Estimates for ideal, clean interfaces

At the ML-r²SCAN+rVV10 level, a film of hexagonal NiSb(0001) on face-centered cubic Pt(110) shows a separation work of 4.09 J/m2.
According to ML-r²SCAN+rVV10, I4mm Pb2ZrTiO6(110) [perovskite (100)] on R-3m LiCoO2(10-14) has a separation work of 2.29 J/m2.
According to ML-r²SCAN+rVV10, a film of body-centered cubic W(110) on tetragonal AlInP2(001) [zincblende (100)] (remark: this method failed a lab check: work of separation) has a separation work of 2.75 J/m2.
At the ML-r²SCAN+rVV10 level, Pm-3m FeRh(100) on R-3m KBiS2(10-14) (remark: this method failed a lab check: work of separation) shows a separation work of 2.69 J/m2.
At the ML-r²SCAN+rVV10 level, a film of rhombohedral Ti5Al2C3(0001) on AlB2-type ThNi2(0001) shows a separation work of 4.7 J/m2.
At the ML-r²SCAN+rVV10 level, P6422 TaSi2(0001) on P6/mmm VB2(10-11) shows a separation work of 3.7 J/m2.
According to ML-r²SCAN+rVV10, orthorhombic perovskite-structured NaTaO3(120) with an AgMg(110) overlayer (remark: this method failed a lab check: a work of adhesion's change between two substrates) has an ideal work of separation (W_sep) of 0.73 J/m2.
According to ML-r²SCAN+rVV10, a film of tetragonal Hf2Ge(211) on tetragonal PbClF(001) (remark: this method failed a lab check: work of separation) has a separation work of 1.06 J/m2.
At the ML-r²SCAN+rVV10 level, a film of trigonal Li2CeP2(0001) on rhombohedral TlErS2(0001) shows a separation work of 0.43 J/m2.
According to ML-r²SCAN+rVV10, R-3m AgInO2(01-12) on R-3 Y6WO12(01-12) has a separation work of 1.11 J/m2.
At the ML-r²SCAN+rVV10 level, R-3m TlBiS2(0001) on Fm-3m Li2Te(111) shows a separation work of 0.24 J/m2.
At the ML-r²SCAN+rVV10 level, Pa-3 CuS2(110) on Pm-3m KMgF3(110) (remark: this method failed a lab check: work of separation) shows a separation work of 0.63 J/m2.
According to ML-r²SCAN+rVV10, Fd-3m YNi2(110) on P41212 SiO2(001) (remark: this method failed a lab check: work of separation) has a separation work of 2.63 J/m2.
According to ML-r²SCAN+rVV10, Pm-3m Ni3Si(100) on R-3m NaLuS2(10-14) (remark: this method failed a lab check: work of separation) has a separation work of 1.86 J/m2.
According to ML-r²SCAN+rVV10, a film of tetragonal TiAl(110) on tetragonal BaHfN2(001) (remark: this method failed a lab check: work of separation) has a separation work of 1.53 J/m2.
According to ML-r²SCAN+rVV10, Pm-3m YPt3(100) on P6/mmm VB2(10-12) has a separation work of 4.89 J/m2.